Lu3O4F in C2/c, no. 15 by ML-GW (G0W0 from HSE06) -> predicted energy gap 6.75 eV
Sc2(CN2)NCl in Cmmm, no. 65 by ML-DFT-HSE06 -> predicted energy gap 2.59 eV
Ba2Sc8In2Si2O3 in I4/mmm by ML-DFT-HSE06 -> predicted energy gap 0.00 eV
K2Sr2RuNb3O12 in Cmmm, no. 65 by ML-DFT-HSE06 -> predicted energy gap 0.33 eV
SrAl2Te4 in P1, no. 1 by ML-DD-r²SCANH with spin-orbit coupling -> predicted energy gap 2.73 eV
LiAlSiS4 in I-4, no. 82 by ML-DFT-HSE06 -> predicted energy gap 4.42 eV
Sn2MnTeSe2 in Pnma, no. 62 by ML-DFT-HSE06 -> predicted energy gap 0.98 eV
KGeBrF2 in P2_1/m, no. 11 by ML-DFT-HSE06 -> predicted energy gap 4.52 eV
rhodium(III) iodide (RhI3) in Pnma, no. 62 by ML-DFT-HSE06 -> predicted energy gap 1.68 eV
TlPd2Se3 in P-3m1, no. 164 by ML-DFT-HSE06 -> predicted energy gap 0.54 eV
ZnInAsSe in R3m, no. 160 by ML-HSE06+D3 -> predicted energy gap 1.06 eV
CaHoHf2O6 in Pc by ML-DFT-HSE06 (remark: 4f levels left out) -> predicted energy gap 1.53 eV
Ca2SeS in I-42d, no. 122 by ML-GW (G0W0 from HSE06) -> predicted energy gap 5.22 eV
strontium cerate (SrCeO3) in C222_1, no. 20 by ML-DD-r²SCANH with spin-orbit coupling -> predicted energy gap 4.87 eV
Sn3Ge9Te16S8 in P63mc by ML-DFT-HSE06 -> predicted energy gap 0.61 eV
rubidium oxalate (Rb2C2O4) in Pbam, no. 55 by ML-DD-r²SCANH with spin-orbit coupling -> predicted energy gap 7.48 eV
TlMgGaO4 in R3m, no. 160 by an ML model of an optimally tuned hybrid with spin-orbit coupling -> predicted energy gap 2.95 eV
SmSbOSe2 in Pnma, no. 62 by ML-HSE06+D3 (remark: 4f levels left out) -> predicted energy gap 1.31 eV
LiMg3Zn9InAg in P3m1, no. 156 by ML-DFT-HSE06 -> predicted energy gap 0.00 eV
RbK2BiF6 in R3, no. 146 by ML-DFT-HSE06 -> predicted energy gap 6.32 eV
CsRbNaPO4 in P2_13, no. 198 by ML-DD-r²SCANH with spin-orbit coupling -> predicted energy gap 8.40 eV
Cs4Ba3Bi(SO3)4SeF3 in P-6m2 by ML-DFT-HSE06 -> predicted energy gap 3.05 eV
LaTlO2Te in C2/c, no. 15 by ML-DFT-HSE06 -> predicted energy gap 0.89 eV
Ca2Sc3Bi4 in P2_1/c, no. 14 by ML-DFT-HSE06 -> predicted energy gap 0.00 eV